Estimates for ideal, clean interfaces

| Formula | Method | Remark | Work of separation W_sep [J/m2] |
|---|---|---|---|
| orthorhombic Ru2Si(001)/orthorhombic CoGe2(201) junction | surrogate r²SCAN+rVV10 | - | 3.4 |
| rhombohedral LaAlO3(01-12)/monoclinic BiO2(100) junction | surrogate r²SCAN+rVV10 | - | 2.5 |
| tetragonal La2O2Te(103)/monoclinic HfS3(001) junction | surrogate r²SCAN+rVV10 | - | 0.5 |
| P41212 Ti5Si4(001) on P4/nmm TaMoN(001) | surrogate r²SCAN+rVV10 | - | 2.4 |
| face-centered cubic Rh(100)/rhombohedral RbLuS2(10-11) junction | surrogate r²SCAN+rVV10 | this method failed a lab check: work of separation | 1.5 |
| hexagonal LaCu2(0001)/tetragonal Ir3Si(001) junction | surrogate r²SCAN+rVV10 | - | 3.9 |
| CrSi2-type TaGe2(0001)/cubic C(111) junction | surrogate r²SCAN+rVV10 | this method failed a lab check: work of separation | 5 |
| orthorhombic YAlO3(100)/cubic BP(110) junction | surrogate r²SCAN+rVV10 | - | 1.5 |
| cubic Cu3Au(100)/hexagonal CdSe(10-10) junction | surrogate r²SCAN+rVV10 | this method failed a lab check: work of separation | 1.3 |
| cubic V3Si(110)/β-CdUO4(010) junction | surrogate r²SCAN+rVV10 | this method failed a lab check: work of separation | 3.4 |
| 3C-Ag(100)/B2 TmTl(111) junction | surrogate r²SCAN+rVV10 | - | 1.9 |
| P4/mmm FePt(100) on P-6m2 ZrTe(11-20) | surrogate r²SCAN+rVV10 | - | 2.9 |